Machine-learning estimates, not calculations

ML-predicted HSE06 gives the As_Al-H_i pair in rhombohedral LaAlO3 (space group R-3c) a binding energy (positive if they attract) (As_Al(+2) + H_i(+1) → As_Al–H_i(+3)) of -0.17 eV.
estimated HSE06 gives the 1NN complex of Be at a site normally held by Ge with one Si atom in place of a host Ge atom in α-quartz GeO2 a binding energy (positive if they attract) (Be_Ge(+1) + Si_Ge(0) → Be_Ge–Si_Ge(+1)) of 0.45 eV.
surrogate HSE06 gives the first-neighbour pair formed by a single C vacancy and an extra F atom between lattice sites in 4H-SiC a binding energy evaluated at the valence band's top of 1.88 eV.
ML-estimated HSE06 gives interstitial Cu next to interstitial O in zincite (ZnO) a binding energy (positive if they attract) (Cu_i(+2) + O_i(0) → Cu_i–O_i(+2)) of 0.34 eV.
ML-predicted HSE06 gives Be occupying one C site and one Be atom in place of a host C atom side by side in diamond (C) a fixed-charge binding energy (q = +1) of 4.34 eV.
ML-HSE06 gives the Ga-on-Al substitution immediately neighbouring interstitial Li in θ-Al2O3 an energy released by the reaction Ga_Al(0) + Li_i(-1) → Ga_Al–Li_i(-1) of 0.88 eV.
estimated HSE06 gives a nearest-neighbor pair of an extra, interstitial F atom and Cr on the Si site in silicon an equilibrium binding energy at mid-gap of 0.85 eV.
ML-predicted HSE06 gives Be on Sn's site next to Si on Sn's site in rutile SnO2 (space group P42/mnm) a binding energy (positive if they attract) (Be_Sn(-2) + Si_Sn(0) → Be_Sn–Si_Sn(-2)) of 0.26 eV.
estimated DFT-HSE06 gives a pair made of an As substitutional on O and an interstitial vanadium atom in monoclinic Ga₂O₃ a binding energy (positive if they attract) (As_O(+4) + vanadium_i(+3) → As_O–vanadium_i(+7)) of -2.21 eV.
ML-HSE06 gives a nearest-neighbor pair of a Fe interstitial and O in place of one As atom in zinc-blende GaAs a neutral complex dissociation energy of 0.81 eV.
ML-predicted HSE06 predicts that a complex of lutetium substituting for silicon and substitutional zirconium on the silicon sublattice in alpha-quartz SiO2 (space group P3221) has a binding energy of the pair in charge state 0 of 0.37 eV.
surrogate HSE06 gives a B_La substitution paired with Ge in place of one La atom in hexagonal La2O3 (space group P-3m1) a binding energy for B_La(+3) + Ge_La(+1) → B_La–Ge_La(+4) of 0.53 eV.